crystal  space group  system  theory  remark  result
germanium monosulfide (101)  No. 129  from the bulk band edges  ML-r²SCAN+rVV10  -  electron affinity 3.9 eV
Ce4OS6  No. 186  -  ML-r2SCAN  -  μ_0M 0.12 T
ErIn4Ag  No. 216  -  ML-r2SCAN  -  elastic modulus c12 50 GPa
KTiCdBr6  No. 149  -  ML-r²SCAN+rVV10  -  cohesive energy per atom with spin-orbit coupling (SOC) 3.0 eV per atom
K2LiAlF6  No. 225  -  ML-r²SCAN+SOC  -  r2SCAN-calculated gap including spin-orbit effects 8.4 eV
HfSn3Ir3Pd24N3  P4/mmm  -  ML-r2SCAN  -  reflectance (λ = 550 nm) 60 %
copper  No. 225  neutral single vacancy (VCu)  ML-r2SCAN  -  change in net spin moment caused by a single vacancy 0.01 μB
Ca2Pt2Mg  No. 146  -  ML-r2SCAN  -  reflectance (λ = 550 nm) 47 %
Ca2Bi2Se5  No. 164  H at an interstitial site (H_i), under the most favorable growth conditions for the defect  ML-r²SCAN+rVV10 with HSE06 band edges  further charges may be stable  formation energy (charge -1, Fermi level at VBM) 2.8 eV
CuAu12Zn3  No. 123  -  ML-r2SCAN  -  reflectance (λ = 450 nm) 47 %
Rb2Nb3F9  No. 12  -  ML-DD-r²SCANH with spin-orbit coupling  -  DD-r²SCANH E_g(min. direct) − E_g(fundamental) 0.00 eV
Rb2Fe(CO3)(VO4)  P21/m  -  ML-r²SCAN+U  -  cell volume per atom 16 Å³/atom